In place of calculations or measurements, all entries below give a machine-learned model's estimate of what the named method would yield. Some random noise has been added.

The interface segregation energy for an interstitial zirconium atom at the interface of La₀.₆Al₀.₄O₁.₅ on Ge(100) (remark: an idealized interface; a learned potential made the glass), according to ML-r2SCAN, is -6.7 eV.
[ML-r2SCAN] The solute segregation energy (energy with the dopant at its preferred interface site less that with it in the semiconductor) for the HfN/SiGe(110) heterointerface hosting magnesium substituting for Si (remark: an idealized interface) is -1.1 eV.
According to ML-r2SCAN, the interface segregation energy for magnesium at a site normally held by Si at the boundary between Si(110) and a film of HfMo₂ (relaxed from COD 1522747) (remark: an idealized interface) equals -4.13 eV.
Entry for an extra iron atom between lattice sites at the interface of EuSi₂ on Si(110) (remark: an idealized interface): ML-r2SCAN segregation energy (best interface site versus semiconductor bulk, negative values favour pile-up) = about -2.81 eV.
The ML-r2SCAN number for the interface segregation energy (referenced to the dopant inside the semiconductor, negative if the best interface site attracts it) of a single vanadium interstitial at the boundary between Si(111) and a film of Pd₅B₂ (remark: an idealized interface) is -1.6 eV.
Going by ML-r2SCAN, the bulk-to-interface transfer energy (dopant energy at the best interface site minus that in the semiconductor) for substitutional bismuth on the Si site located at the Si(100)/Ta₀.₇La₀.₃O₂.₂ boundary (remark: an idealized interface; a learned potential made the glass) should be about -0.7 eV.
What does ML-r2SCAN give for the segregation energy (negative when the best interface site is more stable than a site inside the semiconductor) of a substitutional sulfur atom at the interface between TaYO₄ and Si(100) (remark: an idealized interface; a learned potential made the glass)? -1.2 eV.
The short answer is that the ML-r2SCAN segregation energy for TaCr₂ on Si(111) with the Co_i defect at the interface (remark: an idealized interface) is -1.9 eV.
This section concerns arsenic on a host lattice site placed at the CuAl (relaxed from COD 9017528)-on-Si(110) interface (remark: an idealized interface), whose segregation energy (best interface site versus semiconductor bulk, negative values favour pile-up) in ML-r2SCAN is -1.0 eV.
When tellurium on a host lattice site at the NiGa/Si(100) interface (remark: an idealized interface) is treated with ML-r2SCAN, the interfacial segregation energy (energy at the preferred interface site, taking the semiconductor interior as zero) is -1.5 eV.
The ML-r2SCAN value of the segregation energy (minimum dopant energy over interface sites minus its energy within the semiconductor) for an interface between W and Si(111) containing one vanadium atom in an interstitial position (remark: an idealized interface) is about -2.2 eV.
For the LaGe (relaxed from COD 7222537)/Si(110) interface with interstitial niobium (remark: an idealized interface), the solute segregation energy (energy with the dopant at its preferred interface site less that with it in the semiconductor) at the ML-r2SCAN level of theory is about -2.42 eV.
Applied to one vanadium atom in an interstitial position at the buried interface of CuS₂-covered Si(100) (remark: an idealized interface), ML-r2SCAN gives the energy of segregation (dopant at the optimal interface site minus dopant in the semiconductor) as -2.7 eV.
Method: ML-r2SCAN; property: interfacial segregation energy; structure: a single molybdenum interstitial at the boundary between Si(100) and a film of MgIn (remark: an idealized interface); value: -1.52 eV.
For interstitial chlorine at the Ir₂Si (Co2Si type)/Ge(100) interface (remark: an idealized interface), we find the ML-r2SCAN dopant segregation energy to be -1.8 eV.
The value we adopt for the ML-r2SCAN segregation energy (minimum dopant energy over interface sites minus its energy within the semiconductor) of aluminum on the Si sublattice at the junction of ScIn₃ and SiGe(100) (remark: an idealized interface) is -0.8 eV.
With the ML-r2SCAN functional, the best-site segregation energy for substitutional gallium at the junction of ErSi and Si(110) (remark: an idealized interface) works out to -0.6 eV.
Using ML-r2SCAN, we find that the dopant segregation energy (best interface site relative to the semiconductor interior, negative if the interface is preferred) for the beryllium-on-Ge substitution at the interface of Ge(111) with an overlayer of C₄₉-TiSi₂ (C49) (remark: an idealized interface) is about -0.58 eV.
